Surrogate-model predictions

Compound	Symmetry	Case	Method	Remark	Result
cubic Sc2O3	Ia-3	Mg_Sc-Ti_Sc pair	ML-estimated HSE06	shallow levels aren't counted	thermodynamic charge transition level (-1/-2) from the valence band 5.21 eV
AlAs	F-43m	interstitial Pd atoms carrying total charge 0, zinc-blende	estimated r2SCAN	-	activation energy for migration 0.44 eV
α-quartz GeO2	P3121	complex of Ti replacing a Ge atom and the O vacancy	ML-predicted HSE06	shallow levels aren't counted	E(+2/0) − E_VBM 2.98 eV
quartz (SiO2)	P3221	B substituting for Si next to a Cr_i interstitial	ML-predicted HSE06	-	binding energy (positive if they attract) (B_Si(-1) + Cr_i(+1) → B_Si–Cr_i(0)) 1.86 eV
3C-SiC	-	As_Si-V_Si pair, q = -1	ML-estimated HSE06	-	migration barrier 4.17 eV
wurtzite ZnO	-	K_i defect immediately neighbouring substitutional F on the O site	surrogate HSE06	-	energy released by the reaction F_O(+1) + K_i(+1) → F_O–K_i(+2) -0.5 eV
bixbyite In2O3	-	Zn on In's site next to interstitial N	estimated HSE06	shallow levels aren't counted	transition level above valence band (+2/+1) 0.96 eV
Si2N2O	-	+1 state of interstitially diffusing F, orthorhombic	ML-estimated r2SCAN	-	migration barrier 1.27 eV
Hf0.5Zr0.5O2 in hafnia's polar orthorhombic form, with Hf and Zr in alternate (001) planes	-	In at a Zr site paired with an Y atom occupying a Zr site	estimated HSE06	shallow levels aren't counted	ε(0/-2) referenced to the valence band edge 1.1 eV
beta-Si3N4	-	substitutional Te on the N site paired with the O_N substitutional defect at nearest-neighbour distance	ML-predicted HSE06	shallow levels aren't counted	E_C − ε(+2/0) 2.72 eV
α-Al2O3	-	Ni interstitial with Fe occupying one Al site as its nearest neighbour	ML-predicted HSE06	-	binding energy when E_F lies at the valence band's top -1.5 eV
tetragonal SrTiO3	-	Al on Sr's site next to interstitial H	ML-estimated HSE06	shallow levels aren't counted	thermodynamic charge transition level (+2/+1) from the valence band 3.38 eV